ML estimates for real and hypothetical materials

crystal	space group	functional	remark	result
Al5Sn5Si5AsP4	No. 31	ML-DFT-r2SCAN	-	electronic permittivity by r2SCAN 10.9
non-crystalline SnO2-In2O3-HfO2-SiO2 (22 mol% In2O3, 15.9 mol% HfO2 and 8.5 mol% SiO2, balance SnO2)	-	ML-DFT-r2SCAN	a learned potential made the glass	static dielectric constant 15.1
Pm-3m LuMg(110)/F-43m InSb(110) Schottky contact	-	ML-r²SCAN+rVV10 with HSE06 band edges	this method failed a lab check	electron barrier -0.28 eV
Cs2CeCu2Se4	No. 12	ML-r²SCAN+rVV10	-	electron effective mass 25.8 electron masses